According to ML-r²SCAN with HSE06's shift, Se-Ge-Te glass (32 at.% Ge and 12 at.% Te, balance Se) (remark: a learned potential made the glass; this method failed a lab check) has an estimated band gap energy by the Tauc method of 1.3 eV. At the ML-r²SCAN with HSE06's shift level, amorphous Bi51La49 oxide (remark: a learned potential made the glass; this method failed a lab check) shows an estimated band gap energy by the Tauc method of 3.3 eV.